Surrogate-model predictions

4H-SiC (P63mc), complex of Si at an interstitial site and Ge at a site normally held by C at nearest-neighbour separation | ML-HSE06 (remark: shallow levels aren't counted) | CBM-referenced depth of ε(+1/0) 0.79 eV
alpha-quartz SiO2 (P3221), missing oxygen atom next to an extra, interstitial potassium atom | ML-predicted HSE06 (remark: shallow levels aren't counted) | transition level for +3/+1 relative to the VBM 1.79 eV